# ML estimates for real and hypothetical materials (not calculations)

Mg(ClO$_3$)$_2$ (space group P2$_1$) | ML-HSE06 | high-frequency dielectric constant: 2.41
La3RuO5N (space group P-3m1) | ML-HSE06 | high-frequency dielectric constant: 5.62
Cd$_9$Te$_7$Se$_2$ (space group F222) | ML-HSE06, on the structure from r²SCAN+rVV10 | electronic contribution to the relative permittivity at the HSE06 level: 7.09
BaGe7As10 (space group Pc) | ML-PBEsol | high-frequency dielectric constant: 15.4
MnAs2O6 (space group C2/c) | ML-HSE06 | high-frequency dielectric constant: 2.99
Tl$_2$Cd$_{23}$Be$_5$S$_{30}$ (space group P1) | ML-r2SCAN | r2SCAN high-frequency relative permittivity: 6.15
Ag$_2$HgSiSe$_4$ (space group I-4) | ML-r2SCAN | r2SCAN high-frequency relative permittivity: 8.5
Ca$_3$Y$_2$Sb$_4$ (space group R3) | ML-r²SCAN and r²SCAN+rVV10 | high-frequency dielectric constant: 12.1